SrCaRe$_{10}$O$_{16}$ (space group C2, no. 5) by ML-r²SCAN => estimated band gap 1.22 eV
NaLa2In3As4Se5 (space group P3) by ML-r2SCAN+rVV10 => estimated band gap 0.66 eV
Ba$_{2}$O$_{3}$ (space group C2/m, no. 12) by ML-r2SCAN+rVV10 => estimated band gap 2.74 eV
IrAs$_{2}$O$_{5}$ (space group Immm, no. 71) by ML-r2SCAN+rVV10 => estimated band gap 0.00 eV